{"compound": "GaVO4 (gallium orthovanadate)", "space_group": "P21, No. 4", "method": "ML-DFT (r2SCAN)", "remark": "without LO-TO splitting", "highest phonon wavenumber at q = 0 (without LO–TO splitting) [cm-1]": 1026}
{"compound": "SrMgMo2O8", "space_group": "Pnnm, No. 58", "method": "ML-r2SCAN+U+rVV10", "incompressibility [GPa]": 52}
{"compound": "Cl solute in Ag at 800 K", "method": "ML-DFT (r2SCAN)", "intergranular segregation free energy [eV]": -0.47}
{"compound": "Na2BeGeO4", "space_group": "C2221, No. 20", "method": "ML-DFT (r2SCAN)", "incompressibility [GPa]": 87}
{"compound": "P63/mmc PtSb(10-10) on Fm-3m PbSe(100)", "method": "ML-r2SCAN+rVV10", "remark": "this method failed a lab check", "work per unit area to separate the interface into two free surfaces [J/m²]": 0.48}
{"compound": "1L-phosphorene on a Ru(10-10) electrode", "method": "ML-r2SCAN+rVV10 with HSE06 band edges", "remark": "this method failed a lab check", "n-type barrier height [eV]": 0.58}
{"compound": "Ca2GeNb2O8", "space_group": "P-1", "method": "ML-r2SCAN+U", "incompressibility [GPa]": 82}
{"compound": "1L-HfSe2 on a Cr(100) electrode", "method": "ML-r2SCAN+rVV10", "unrelaxed W_sep [J/m²]": 2.44}